Surrogate-model predictions

tetragonal GeO2 (space group P42/mnm), interstitial Mo diffusion, rutile, triply positive by ML-r²SCAN -> migration barrier 2.14 eV
orthorhombic yttrium fluoride (YF3) (space group Pnma), interstitial Cr diffusion, orthorhombic, triply positive by ML-predicted r²SCAN -> migration barrier 1.96 eV
WS2 (space group P63/mmc), Hf migration by the interstitial mechanism, bulk 2H, charge +1 by ML-HSE -> migration barrier 1.66 eV
tetragonal titanium oxide (TiO2) (space group I41/amd), interstitial Ni diffusion, anatase, net charge 0 by ML-predicted r²SCAN -> migration barrier 0.57 eV